Learned estimates of DFT results for known or invented materials (not calculations)

monoclinic As4Cd3MgS6Se8 [Pm], neutral V_S defect; ML-r²SCAN+rVV10; change in total supercell magnetisation on introducing a vacancy: -0.002 Bohr magnetons
hexagonal Al3Mg3Sn2Zn [P-62m]; ML-r2SCAN; lowest of the three principal unscreened plasma energies: 5.10 eV
tetragonal Al6AuBa2Ni [P4mm]; ML-r2SCAN; volume-normalized absorption cross section of a small nanosphere in water (700–1350 nm): 5.46 μm²/μm³
BiAsSe3 [C2/m]; ML-r²SCAN+rVV10 shifted to the HSE06 gap; ideal solar conversion efficiency of a 0.5 micron thick PV cell without phonon-assisted absorption: 20.0 %
tetragonal AlBi2CuY [I-4m2]; ML-r2SCAN; color coordinate L*: 78.1
tetragonal AgIn3Li4 [P4/mmm]; ML-r2SCAN; spectral reflectance R(λ) at 450 nm: 65.5 %
Sr2CuAsN [P21/m]; ML-r2SCAN; Im ε_inter at ħω = 0.75 eV: 5.8
monoclinic EuHO12P4 [C2/c], for T = 300 K; ML-r2SCAN; upper cut-off frequency enclosing 90% of the integrated spectral thermal conductivity κ(ω): 195 cm⁻¹
Ce2Th3Pb3O16 [P2/m]; ML-r2SCAN; m*h,∥c: 2.96 m0
Zr3V2Ga6 [Pmmn]; ML-r2SCAN; Im ε_inter at ħω = 1.5 eV: 26.2
tetragonal In2Li4O13V5 [P4mm]; ML-r²SCAN+U; A^U: 0.38
InBi (001)/MnTe (10-10) interface; ML-r²SCAN+rVV10; shortest interfacial contact distance: 3.19 Å
trigonal Ca5O15Ta4 [P-3c1]; ML-r²SCAN with spin–orbit coupling; valence-band spin-splitting coefficient α: 0.0000 eV Å
trigonal AuCuHfIn [P3m1]; ML-r2SCAN; predicted Eg (with SOC): 0.00 eV
orthorhombic La2O4SSi [Cmce], for T = 300 K; ML-r2SCAN; heat-capacity-weighted relative anharmonic linewidth (% of phonon frequency): 2.47
orthorhombic Ag5Al2Cu [Pbam]; ML-r2SCAN; spectral reflectance R(λ) at 633 nm: 72.1 %